1. Be2 Cl6 Te7 [Pnnm, #58], S_Cl defect: ML-DFT-HSE06 (remark: further charges may be stable) acceptor ionization energy (0/−1) 0.5 eV
2. KH2PO4 (KDP) [P-1, #2], C_O defect: ML-r²SCAN with HSE06 band edges (remark: further charges may be stable) acceptor ionization energy (0/−1) 3.4 eV
3. Ga4SnO7 (gallium tin oxide) [Pmn2_1, #31], In_Sn defect: ML-DFT-HSE06 (remark: further charges may be stable) acceptor ionization energy (0/−1) 2.2 eV
4. Ba1 Hf1 O9 Si3 [P-6c2, #188], vanadium substitutional on Hf: ML-DFT-HSE06 (remark: further charges may be stable) acceptor ionization energy (0/−1) 3.2 eV